Values estimated by a neural network

When Ba<sub>2</sub>ZnGe<sub>2</sub>O<sub>7</sub> (space group P-42<sub>1</sub>m) is calculated with ML-r²SCAN, the maximum thickness-shear-mode (TSM) coupling coefficient k² is 0.4 %. We ran ML-r²SCAN on Y<sub>5</sub>MgS<sub>6</sub> (space group C2/m) and found that its v<sub>l</sub> is 5.97 km s⁻¹. We ran ML-r²SCAN on K<sub>3</sub>ZnH<sub>5</sub> (space group I4/mcm) and found that its effective mass of electrons in the (001) plane is 1.31 m0. We ran ML-r2SCAN+rVV10 shifted to the HSE06 gap on Cs<sub>3</sub>Er<sub>2</sub>I<sub>9</sub> (space group P6<sub>3</sub>/mmc) and found that its Δn at 589 nm is 0.0139. We ran ML-r2SCAN shifted to the HSE06 gap on Li<sub>8</sub>N<sub>2</sub>Po (space group I4<sub>1</sub>md) and found that its optical constant n at 589 nm is 2.57. When Pd15SnAu4 (space group P4/mmm) is calculated with ML-r²SCAN, the absorptive part of the interband relative permittivity at 1 eV is 39.2. We ran ML-HSE on HgMo<sub>2</sub>WSe<sub>4</sub>S<sub>4</sub> (space group P-1) and found that its sub-gap reflectivity R is 0.276. We ran ML-r²SCAN on Ba<sub>2</sub>BiIrO<sub>6</sub> (space group Fm-3m) and found that its absorptive part of the interband relative permittivity at 0.5 eV is 2.29.